Surrogate-model predictions

At the ML-estimated r²SCAN+rVV10 level, P63/mmc AuSn(10-10) on P6/mmm LaCu2(10-11) shows a work of separation of 2.3 J m⁻².
At the ML-estimated r²SCAN+rVV10 level, Pm-3m Cu3Au(100) on R-3m Bi4Se3(0001) shows a work of separation of 1.22 J m⁻².
At the ML-estimated r²SCAN+rVV10 level, Ba2OTe(001) [P4/nmm] on a KH(100) [Fm-3m] substrate shows a work of separation of 0.24 J m⁻².
According to ML-estimated r²SCAN+rVV10, Fm-3m KBr(100) on I23 Bi12GeO20(100) has a work of separation of 0.44 J m⁻².
At the ML-estimated r²SCAN+rVV10 level, CoGe2(110) [Cmce] on a LiPb(11-20) [R-3m] substrate shows a work of separation of 1.6 J m⁻².
At the ML-estimated r²SCAN+rVV10 level, Co2AlSi2(0001) [P-3m1] on a Rh(110) [Fm-3m] substrate shows a work of separation of 4.78 J m⁻².
At the ML-estimated r²SCAN+rVV10 level, the CuPd(110)/CaSnO3(001) (orthorhombic perovskite structure) interface (remark: this method failed a lab check: a work of adhesion's change between two substrates) shows a work of separation of 1.5 J m⁻².
At the ML-estimated r²SCAN+rVV10 level, Cu(110) [Fm-3m] on a KLaO2(0001) [R-3m] substrate (remark: this method failed a lab check: work of separation) shows a work of separation of 0.49 J m⁻².
According to ML-estimated r²SCAN+rVV10, MoN(11-20) [P63mc] on a VTc(111) [Pm-3m] substrate has a work of separation of 4.54 J m⁻².
According to ML-estimated r²SCAN+rVV10, Nb3Se4(10-10) [P63/m] on a NbAu2(10-11) [P6/mmm] substrate has a work of separation of 1.82 J m⁻².
At the ML-estimated r²SCAN+rVV10 level, Er(0001) [P63/mmc] on a Ni3Ge(110) [Pm-3m] substrate shows a work of separation of 4.32 J m⁻².
According to ML-estimated r²SCAN+rVV10, TiSi2(001) [Cmcm] on a PtSn(10-10) [P63/mmc] substrate has a work of separation of 1.81 J m⁻².
At the ML-estimated r²SCAN+rVV10 level, Ti3O(0001) [P-31c] on a La2GeI2(0001) [R-3m] substrate (remark: this method failed a lab check: work of separation) shows a work of separation of 0.82 J m⁻².
At the ML-estimated r²SCAN+rVV10 level, I4/mcm Ir3Si(001) on P21 HfZrO4(001) [ferroelectric hafnia (100)] (remark: this method failed a lab check: work of separation) shows a work of separation of 1.9 J m⁻².
At the ML-estimated r²SCAN+rVV10 level, the Hf(0001)/CoSi2(110) (fluorite structure) interface (remark: this method has passed no lab check, and failed one on pairs that react) shows a work of separation of 4.47 J m⁻².
According to ML-estimated r²SCAN+rVV10, the Cd(0001)/B-terminated TiB2(0001) (aluminium diboride structure) interface (remark: this method has passed no lab check, and failed one on pairs that react) has a work of separation of 2.11 J m⁻².
At the ML-estimated r²SCAN+rVV10 level, Co2MnGe(110) [Fm-3m] on a BiTi8O7(010) [Cmmm] substrate shows a work of separation of 2.55 J m⁻².
At the ML-estimated r²SCAN+rVV10 level, LaS(100) [Fm-3m] on a Pb(100) [Fm-3m] substrate shows a work of separation of 0.95 J m⁻².
At the ML-estimated r²SCAN+rVV10 level, Fm-3m Al(110) on I4/mcm CuAl2(101) shows a work of separation of 1.91 J m⁻².
According to ML-estimated r²SCAN+rVV10, R-3m Ca2PI(0001) on Cmc21 Y3GaO6(110) has a work of separation of 0.28 J m⁻².
At the ML-estimated r²SCAN+rVV10 level, Rh(110) [Fm-3m] on a PdCoO2(01-12) [R-3m] substrate shows a work of separation of 2.66 J m⁻².
At the ML-estimated r²SCAN+rVV10 level, AgAlTe2(101) [I-42d] on an YF3(010) [Pnma] substrate shows a work of separation of 0.68 J m⁻².
According to ML-estimated r²SCAN+rVV10, CuAlSe2(110) [I-42d] on a BiFeO3(11-20) [R3c] substrate has a work of separation of 1.62 J m⁻².
According to ML-estimated r²SCAN+rVV10, AlNbO4(001) [C2/m] on a Sr2ZnN2(001) [I4/mmm] substrate has a work of separation of 0.83 J m⁻².
At the ML-estimated r²SCAN+rVV10 level, Co2B(110) [I4/mcm] on a Ba2ZrO4(001) [I4/mmm] substrate (remark: this method failed a lab check: work of separation) shows a work of separation of 0.97 J m⁻².
At the ML-estimated r²SCAN+rVV10 level, P63/mmc Ta2AlC(0001) on Pnma Pt2Ge3(100) shows a work of separation of 4.08 J m⁻².
At the ML-estimated r²SCAN+rVV10 level, I4/mmm In(110) on Fm-3m Rb2Te(111) (remark: this method failed a lab check: work of separation) shows a work of separation of 0.34 J m⁻².
According to ML-estimated r²SCAN+rVV10, Pnna BiTaO4(010) on C2/c Nb2O5(100) has a work of separation of 0.36 J m⁻².
At the ML-estimated r²SCAN+rVV10 level, the Pb(001)/HfO2(−111) (baddeleyite structure) interface (remark: this method failed a lab check: a work of adhesion's change between two substrates) shows a work of separation of 0.49 J m⁻².
At the ML-estimated r²SCAN+rVV10 level, Zn(0001) [P63/mmc] on a ZrTe5(021) [Cmcm] substrate shows a work of separation of 0.46 J m⁻².
At the ML-estimated r²SCAN+rVV10 level, Sr3Ti2O7(001) [I4/mmm] on a PbI2(0001) [P63mc] [4H polytype] substrate shows a work of separation of 0.25 J m⁻².
According to ML-estimated r²SCAN+rVV10, Pmc21 ScAlN2(110) [wurtzite (10-10)] on Fm-3m KI(100) has a work of separation of 0.78 J m⁻².